Surrogate-model predictions

| formula | functional | remark | ideal work of separation [J/m2] |
|---|---|---|---|
| CuAl2 (101) (I4/mcm) on top of Pd2B (110) (Pnnm) | ML-r²SCAN+rVV10 | - | 2.75 |
| CoSi2 (110) (Fm-3m) on top of C (0001) (P6_3/mmc) | ML-r²SCAN+rVV10 | - | 0.36 |
| Ta5B6 (010) (Cmmm) on top of C (111) (Fd-3m) | ML-r²SCAN+rVV10 | this method failed a lab check: work of separation | 5.92 |
| Pt (100) (Fm-3m) on top of Ba2CaWO6 (001) (I4/m) | ML-r²SCAN+rVV10 | this method failed a lab check: work of separation | 1.59 |
| LuIr2 (100) (Fd-3m) on top of La2Sn2O7 (100) (Fd-3m) | ML-r²SCAN+rVV10 | this method failed a lab check: work of separation | 4.17 |
| I4/m Nb21S8(100) on I4/mmm ZrH2(101) | ML-r²SCAN+rVV10 | - | 2.42 |
| Fd-3m Ge(110) on Pnma LaGaO3(001) | ML-r²SCAN+rVV10 | - | 1.18 |
| GeO2 (10-10) (P3_121) on top of AgAlTe2 (101) (I-42d) | ML-r²SCAN+rVV10 | - | 1.72 |